InAs1−xPx (x = 0.5)/Al0.25Ga0.75As0.9375Sb0.0625 heterojunction on a (001) AlAs substrate by ML-HSE06+SOC (remark: this method failed a lab check) => barrier height for holes going from InAs0.5P0.5 to Al0.25Ga0.75As0.9375Sb0.0625 0.08 eV
Al0.1875Ga0.8125As0.1875P0.8125/Al0.625Ga0.375As0.75P0.25 heterojunction on a (110) GaAs substrate by ML-HSE06+SOC (remark: this method failed a lab check) => barrier height for holes going from Al0.1875Ga0.8125As0.1875P0.8125 to Al0.625Ga0.375As0.75P0.25 0.08 eV
Si1−xGex (x = 0.25)/Si1−xGex (x = 0.75) heterojunction on a (001) Si substrate by ML-HSE06+SOC (remark: this method failed a lab check) => barrier height for holes going from Si0.75Ge0.25 to Si0.25Ge0.75 -0.52 eV
In0.4375Ga0.5625As0.25P0.75/AlSb heterojunction on a (001) In0.6875Al0.3125P substrate by ML-HSE06+SOC (remark: this method failed a lab check) => barrier height for holes going from In0.4375Ga0.5625As0.25P0.75 to AlSb -0.84 eV